Rough figures, taken from calculations and perturbed at random.

Q: What is the approximate HSE06 E_bind (Fermi level at the valence band maximum, positive = bound) for In on Zn's site next to Li on Zn's site in zinc-blende ZnSe (F-43m)? A: about 0.23 eV.
What does approximate r2SCAN give for the energy required to form a vacancy of Va_Ru-mediated Re_Ru diffusion in hcp Ru? about 2.51 eV.
Applied to a solid solution of carbon in gold at a temperature of 500 K, approximate r2SCAN gives the solute segregation energy at the strongest trapping site as -0.50 eV.
Applied to largely disordered La₃Pt on top of ZrO₂ (remark: a learned potential made the glass), approximate r2SCAN gives the unrelaxed work of separation as 4.1 J m-2.
The entry for a Ta(100) (Im-3m) contact to GeS₂(001) (P2₁/c) (remark: this method failed a lab check: a barrier's change between two metals on one substrate) records the approximate r2SCAN+rVV10 with HSE06 band edges Schottky barrier height for holes as about 0.83 eV.
Evaluating the E_bind (neutral defects, positive = bound) for lithium at an interstitial site next to a zinc-for-gallium substitution in monoclinic Ga₂O₃ with approximate HSE06 gives about 4.05 eV.
This section concerns Br migration by the interstitial mechanism in HfZrO4 (Pc, ordered ferroelectric, charge +1), whose migration barrier height along [0 0 1] in approximate r2SCAN is about 1.39 eV.
Within approximate HSE06, the transfer energy from bulk Si to bulk Ge for F_i at the Ge/Si(001) heterointerface (1.69×10¹⁴ per cm²) comes to 0.02 eV.
Note that the approximate r2SCAN+rVV10 with HSE06 band edges band offset VBM(CuNbO₃) − VBM(Rb₂S₅) for the CuNbO₃(110) (C2/m)/Rb₂S₅(001) (P2₁2₁2₁) interface is 0.0 eV.
System: GaAs/In₀.₁₂₅Al₀.₈₁₂₅Ga₀.₀₆₂₅P, strained to GaAs (001); functional: approximate HSE06 with spin–orbit coupling; band offset VBM(GaAs) − VBM(In₀.₁₂₅Al₀.₈₁₂₅Ga₀.₀₆₂₅P): 0.8 eV.
Result for Hf on La's site next to N on O's site in hexagonal La2O3 (P-3m1), approximate PBE0 level, (0/3+) CTL above the VBM: about 2.8 eV.
If approximate r2SCAN is used for a solid solution of palladium in silver at a temperature of 450 K, the resulting solute segregation energy at the strongest trapping site is about 0.03 eV.
